Estimates from a network trained on simulations for materials that may not exist (not simulated directly)

We ran ML-r2SCAN meta-GGA on the a-Al$_{2}$O$_{3}$/largely disordered Hf$_{3}$V interface (remark: a learned potential made the glass; this method failed a lab check) and found that its effective work function is 3.57 eV.